Learned estimates of DFT results for materials that may not exist (not calculations).

[ML-r²SCAN] CdGeAs2 (I-42d): formation energy from the elements = -0.1 eV atom⁻¹
[ML-HSEsol] AlGa7Ag8Te8O8 (P1): estimated band gap E_g = 1.1 eV
[ML-RPBE] Ni5Pt4Ga6 (I4/mmm), (001) surface: adsorption energy of HCOO calculated with the RPBE functional = -0.5 eV
[ML-r2SCAN+rVV10] strontium(111)/Al-terminated titanium aluminum carbide 312 (0001) interface (remark: this method failed a lab check): work of separation (WoS) = 1.5 J/m2
[ML-r²SCAN] non-crystalline NiFeZrB (atomic ratio Ni:Fe:Zr:B = 58:15:7:20) (remark: a learned potential made the glass): density ρ = 8.0 g/cm3
[ML-r2SCAN+rVV10] SrSnAs (P4/nmm): bulk modulus B_0 = 43 GPa
[ML-r²SCAN] Mg3ZnO4 (C2/m), (100) surface, from the bulk band edges: IP = 5.3 eV
[ML-HSE06] Tl8AlDyCa2As2O14 (P1): optical dielectric constant = 4.7